Wherever a method is named below, the value is a machine-learned estimate of what it would give, not a calculation or measurement. Some random noise has been added.

In ML-estimated r²SCAN, the dopant segregation energy (positive if the dopant prefers the semiconductor interior to every interface site) associated with NbO on Si (111) with a substitutional nitrogen atom at the interface (remark: an idealized interface) is about -2.6 eV.
Evaluating the interface segregation energy (lowest-energy interface site minus semiconductor bulk site) for an extra copper atom between lattice sites at the boundary between Si (001) and a film of RhSi (remark: an idealized interface) with ML-estimated r²SCAN gives -2.05 eV.
ML-estimated r²SCAN+rVV10 predicts the relaxed separation work (lower of the values for leaving the impurity on the film or on the substrate) for the Sb (0001)/β-gallia-type Al₂O₃ (100) interface with 1.33 ML of fluorine (remark: this method failed a lab check: a work of adhesion's change between two substrates) to be 0.14 J m-2.
What does ML-estimated HSE give for the binding energy of the complex (> 0 is attractive) for neutral pair from neutral constituents of a nearest-neighbor Al_i–Al_i pair in diamond cubic silicon (Fd-3m)? 1.03 eV.
The ML-estimated HSE prediction for the pairing energy (positive means attraction) for neutral pair from neutral constituents of a substitutional P impurity at the Ge site paired with a substitutional C impurity at the O site in tetragonal germanium(IV) oxide is about 1.88 eV.
For the relaxed separation energy per unit area of Na (110) on LaAlO₃ (112̄0) with an amount of oxygen equivalent to 0.83 ML between them (remark: not checked against measurements), ML-estimated r²SCAN yields 0.97 J m-2.
The short answer is that the ML-estimated r²SCAN+rVV10 relaxed work of separation (impurity left on the energetically preferred surface) for a film of Ir (111) on RuO₂ (110) with 8.9e14 atoms/cm² of boron at the interface (remark: this method has passed no lab check, and failed one on pairs that react) is 3.5 J m-2.
For a system consisting of Li on Ga's site next to interstitial Mo in β-Ga2O3 (C2/m), the ML-estimated HSE complex binding energy for neutral defects (energy cost of separating the pair) is 6.9 eV.
